Estimated by a model fitted to DFT

| Crystal | Space group | Case | Theory | Result |
|---|---|---|---|---|
| SiC | - | Fe interstitial with charge +3, 4H | ML-estimated HSE06 | activation energy for migration 2.89 eV |
| GaAs | F-43m | Ta migration by the interstitial mechanism, zinc-blende, charge +3 | ML-estimated HSE06 | migration enthalpy 1.66 eV |
| Al2O3 | C2/m | Ni migration by the interstitial mechanism, θ-phase, charge +1 | ML-estimated r2SCAN | rate-limiting migration barrier 0.18 eV |
| CaF2 | - | vacancy-assisted Ta on Ca sites (with V_Ca) carrying total charge -1, fluorite-type | ML-predicted r2SCAN | long-range migration barrier 2.64 eV |
| ZrO2 | - | N_i in charge state +1, monoclinic | ML-r2SCAN | kinetic barrier to long-range diffusion 2.32 eV |
| ZnSe | - | Sr interstitial [+2], zinc-blende | surrogate HSE06 | activation energy for migration 1.19 eV |
| BeO | P63mc | mobile interstitial W in the +2 charge state, wurtzite | surrogate r2SCAN | hopping barrier for long-range diffusion 2.3 eV |
| bixbyite Sc2O3 | - | mobile interstitial W, q = +6 | estimated r2SCAN | rate-limiting migration barrier 2.82 eV |
| AlAs | F-43m | Si migration by the interstitial mechanism, zinc-blende, charge -1 | ML-estimated r2SCAN | kinetic barrier to long-range diffusion 0.9 eV |
| In2O3 | Ia-3 | K hopping via vacancies, bixbyite, on In's site, paired with a vacancy of In, charge -5 | ML-estimated HSE06 | migration barrier 2.2 eV |
| ZnTe | - | Se on the Te site paired with a Te vacancy [0], zinc-blende | estimated HSE06 | hopping barrier for long-range diffusion 2.04 eV |
| HfSiO4 | - | N interstitial, q = -1, zircon-type | ML-predicted r2SCAN | kinetic barrier to long-range diffusion 1.18 eV |
| ZnO | P63mc | substitutional Fe on the Zn sublattice diffusing with a Zn vacancy in charge state -2, wurtzite | ML-r2SCAN | migration barrier 1.01 eV |
| GaN | - | Zr_int in the +4 charge state, wurtzite | ML-estimated r2SCAN | migration enthalpy 1.76 eV |
| diamond-cubic silicon | - | vanadium diffusing interstitially, singly negative | surrogate r2SCAN | migration barrier 1.38 eV |
| GeO2 | P3121 | interstitial Pt diffusion, α-quartz, charge +1 | ML-estimated r2SCAN | long-range migration barrier 0.71 eV |
| polar orthorhombic HfO2 | - | interstitially diffusing Cd with charge +2 | ML-estimated r2SCAN | rate-limiting migration barrier 1.63 eV |
| rutile SnO2 | - | Be_Sn–V_Sn complex in charge state -6 | estimated HSE06 | migration barrier 1.88 eV |
| ZnS | - | interstitially diffusing As in the -1 charge state, zinc-blende | ML-r2SCAN | long-range migration barrier 0.8 eV |
| Cu | - | vacancy-mediated Li_Cu (V_Cu partner), fcc | ML-predicted r2SCAN | hopping barrier for long-range diffusion 0.63 eV |
| orthorhombic Si2N2O | - | interstitial W atoms, q = +1 | ML-r2SCAN | hopping barrier for long-range diffusion 0.82 eV |
| Cu2O | Pn-3m | diffusing C interstitials in the +2 charge state, cuprite | ML-estimated HSE06 | migration energy 1.28 eV |
| W | Im-3m | As substituting W and migrating via a W vacancy, bcc | ML-predicted r2SCAN | energy barrier for diffusion (excluding formation) 2.08 eV |
| rutile TiO2 | - | F substituting O and migrating via a O vacancy in charge state +1 | ML-estimated r2SCAN | diffusion barrier 1.7 eV |
| bulk 2H-WSe2 | - | Sb interstitial carrying total charge 0 | ML-estimated r2SCAN | long-range migration barrier 1.16 eV |